Properties predicted by machine learning for known or invented materials:

When the (112) surface of BiCoPt₅Sn (P4/mmm) is calculated with ML-RPBE, the energy of hydrogen adsorption with the revised Perdew–Burke–Ernzerhof (RPBE) functional is -0.47 eV.
We ran ML-DFT-HSE06 on KLiCrCl₆ (C2) and found that its estimated bandgap energy is 1.43 eV.
We ran an ML model of the study of a defect (r2SCAN, against HSE06's band edges) on a nickel interstitial defect in AuN₂ (P2₁/c) (remark: further charges may be stable) and found that its defect formation energy at mid-gap under the most favorable growth conditions is 2.66 eV.
We ran ML-DFT-r2SCAN on PtPdAl (Amm2) and found that its modulus of rigidity (G) is 67 GPa.